Crystal  Method  Remark  Contact angle [degrees]
Ga(010) on a C49-type TiSi2(010) substrate  ML-r2SCAN+rVV10  this method failed a lab check  54
Fe(110) on a Ca-terminated CaSnO3(010) substrate  ML-r2SCAN+rVV10  this method failed a lab check  121
In(101) on a B-terminated TiB2(0001) substrate  ML-r2SCAN+rVV10  this method failed a lab check  0
Mo(110) on an IrO2(101) substrate  ML-r2SCAN+rVV10  this method failed a lab check  67
Ni(001) on a La2SiO5(100) substrate  ML-r2SCAN+rVV10  this method failed a lab check  122
TiN(001) on a LaOBr(001) substrate  ML-r2SCAN+rVV10  this method failed a lab check  145
Cr(110) on a B-terminated TiB2(0001) substrate  ML-r2SCAN+rVV10  this method failed a lab check  40
Mg(0001) on BaF2(111) (fluorite structure)  ML-r2SCAN+rVV10  this method failed a lab check  114
Zn(0001) on B-ended TiB2(0001) (aluminium diboride structure)  ML-r2SCAN+rVV10  this method failed a lab check  0
Nb(110) on a Sr-terminated SrZrO3(010) substrate  ML-r2SCAN+rVV10  this method failed a lab check  120
TiN(001) on a B2O3(01−11) substrate  ML-r2SCAN+rVV10  this method failed a lab check  139
Ti(0001) on SrO-ended SrTiO3(001) (cubic perovskite structure)  ML-r2SCAN+rVV10  this method failed a lab check  106
NiAl(110) on GaPO4(01−12) (berlinite structure)  ML-r2SCAN+rVV10  this method failed a lab check  124
Ru(0001) on a CoSi(110) substrate  ML-r2SCAN+rVV10  this method failed a lab check  72
Fe(110) on a LaOBr(001) substrate  ML-r2SCAN+rVV10  this method failed a lab check  143
Ag(001) on a Ta2Si(112) substrate  ML-r2SCAN+rVV10  this method failed a lab check  13
TiAl(101) on a Sc-terminated ScB2(11−21) substrate  ML-r2SCAN+rVV10  this method failed a lab check  80
Os(0001) on a GaN(10−10) substrate  ML-r2SCAN+rVV10  this method failed a lab check  109
Pb(001) on a Nb-terminated Nb2AlC(0001) substrate  ML-r2SCAN+rVV10  this method failed a lab check  0
Ag(111) on Sn-ended Zr2SnC(0001) (211 MAX structure)  ML-r2SCAN+rVV10  this method failed a lab check  51
CuZn(110) on a NaTaO3(010) substrate  ML-r2SCAN+rVV10  this method failed a lab check  131
Cu(001) on Y2Si2O7(111) (thortveitite structure)  ML-r2SCAN+rVV10  this method failed a lab check  124
Ca(001) on a LiF(110) substrate  ML-r2SCAN+rVV10  this method failed a lab check  99
Co(0001) on a LiYF4(112) substrate  ML-r2SCAN+rVV10  this method failed a lab check  143
Mo(110) on a RuB2(210) substrate  ML-r2SCAN+rVV10  this method failed a lab check  69
CuZn(110) on a rutile-type GeO2(101) substrate  ML-r2SCAN+rVV10  this method failed a lab check  96
Ca(001) on BaO(001) (rock salt structure)  ML-r2SCAN+rVV10  this method failed a lab check  84
Hf(0001) on a LaInO3(100) substrate  ML-r2SCAN+rVV10  this method failed a lab check  51
Sc(0001) on a BaO-terminated BaSnO3(001) substrate  ML-r2SCAN+rVV10  this method failed a lab check  77
Au(001) on a La2SiO5(−101) substrate  ML-r2SCAN+rVV10  this method failed a lab check  116
Rh(111) on a RuB2(110) substrate  ML-r2SCAN+rVV10  this method failed a lab check  43
Ta(110) on a SnO(001) substrate  ML-r2SCAN+rVV10  this method failed a lab check  115